According to ML-r²SCAN+rVV10, a neutral vacant S site in cubic VRb3S4 (space group I-43m, No. 217) (under sulfur-rich conditions) has a formation energy of 3.2 eV. According to ML-r²SCAN+U, a neutral vacant O site in orthorhombic TaNiLiO4 (space group Imma, No. 74) (under oxygen-rich conditions) has a formation energy of 6.0 eV.